# Values estimated by a neural network for real and hypothetical materials (not simulated directly)

ML-r2SCAN gives La2NiRh (Amm2) a worst-axis resistivity scaling figure of merit ρ0 × λ of 18.0 ×10⁻¹⁶ Ω m².

ML-r²SCAN+rVV10 predicts that I4/mcm Hf2Si(101) on C2/c Nb2O5(111) has an interface dipole Δ of -1.12 eV.

ML-r2SCAN gives Ag7VF12 (R-3) a ΔE to next VB (same spin) of 0.010 eV.

ML-r²SCAN with HSE06 band edges predicts that a Nb3Ge contact to AlGaN2(000-1) (remark: this method failed a lab check) has a Schottky barrier height for holes of 2.38 eV.

ML-r2SCAN gives Fr3RaP2 (C2/m) an energy separation to the next conduction band of 0.79 eV.

ML-r2SCAN predicts that InGa2Bi3Te4S2 (P3) has a real part of the relative permittivity at 633 nm of 12.8.

ML-DD-r²SCANH with spin-orbit coupling gives Rb2ScReN4 (Pc) an energy by which the lowest direct gap exceeds the band gap with the DD-r2SCANH functional of 0.032 eV.

ML-r²SCAN+U gives CoTi4(PO4)6 (R-3) a phonon free energy Fph(298 K) of 73 meV atom⁻¹.